compound; symmetry; case; theory; result
YAsS4; C2/m; at 300 K; ML-r²SCAN+rVV10; phonon thermal conductivity of the isotopically pure crystal 2.20 W m⁻¹ K⁻¹
La2(CO3)3; Pnma; 300 K; ML-r²SCAN; phonon thermal conductivity of the isotopically pure crystal 1.57 W m⁻¹ K⁻¹
CdGa3Te7As3; Pm; -; ML-r²SCAN; isotopically pure average lattice thermal conductivity at 300 K (r2SCAN, BTE) 1.51 W m⁻¹ K⁻¹
Sr2VAsO7; C2/m; at 300 K; ML-r²SCAN; phonon thermal conductivity of the isotopically pure crystal 1.86 W m⁻¹ K⁻¹